ML-r²SCAN gives TiMn$_{2}$ Laves phase a permittivity at 633 nm (ε1) of -0.1. ML-r²SCAN gives Nb3Rh4Sb7 [C2/m] a permittivity at 633 nm (ε1) of 5.2. ML-r²SCAN predicts that LaRhGa$_{4}$ [Cmcm] has a permittivity at 633 nm (ε1) of -7.5. ML-r²SCAN predicts that Sc$_{13}$Al$_{9}$Cu$_{12}$Ag [Cm] has a permittivity at 633 nm (ε1) of -4.3. ML-r²SCAN+rVV10 gives TmZn5 [P63/mmc] a permittivity at 633 nm (ε1) of -0.2. ML-r²SCAN gives Sc$_{5}$ZrP$_{6}$ [C2/m] a permittivity at 633 nm (ε1) of 9.5. ML-r²SCAN gives Nb2IrAl3 [P63/mmc] a permittivity at 633 nm (ε1) of 2.5. ML-r²SCAN predicts that CaSc$_{2}$Pd$_{2}$ [P4/mbm] has a permittivity at 633 nm (ε1) of -4.8.